Machine-learning estimates, not calculations

I41/amd Sn(100) on R-3m RbDyO2(0001) by surrogate r2SCAN+rVV10 (remark: this method failed a lab check: work of separation) → work of separation 0.3 J/m²
NiB(111) [Cmcm]/MoS2(0001) [R3m] junction by surrogate r2SCAN+rVV10 (remark: this method failed a lab check: work of separation) → work of separation 0.46 J/m²
HgIn(01-12) [R-3m]/ThIr5(10-10) [P6/mmm] junction by surrogate r2SCAN+rVV10 → work of separation 2.52 J/m²
Cmcm CaSO4(010) on F-43m BAs(100) by surrogate r2SCAN+rVV10 → work of separation 0.57 J/m²
PaAs2(001) [P4/nmm]/PdTe(10-10) [P63/mmc] junction by surrogate r2SCAN+rVV10 → work of separation 0.67 J/m²
SiSe2(110) [Ibam]/MgO(100) [Fm-3m] junction by surrogate r2SCAN+rVV10 → work of separation 0.23 J/m²
I4/mcm CuAl2(211) on I4/mmm NbPd3(112) by surrogate r2SCAN+rVV10 → work of separation 3.56 J/m²
La3TaO7(100) [Cmcm]/MgSe(100) [Fm-3m] junction by surrogate r2SCAN+rVV10 → work of separation 0.5 J/m²
Ti3InN(110) [Pm-3m]/RbTmS2(10-14) [R-3m] junction by surrogate r2SCAN+rVV10 (remark: this method failed a lab check: work of separation) → work of separation 1.92 J/m²
P63/mmc Ta2AlC(0001) on R-3 CaSnO3(0001) by surrogate r2SCAN+rVV10 (remark: this method failed a lab check: work of separation) → work of separation 2.4 J/m²
TaN(10-10) [P-6m2]/SnF3(110) [Fm-3m] junction by surrogate r2SCAN+rVV10 (remark: this method failed a lab check: work of separation) → work of separation 1.05 J/m²
YRh2(110) [Fd-3m]/AlN(11-20) [P63mc] junction by surrogate r2SCAN+rVV10 (remark: this method failed a lab check: work of separation) → work of separation 2.33 J/m²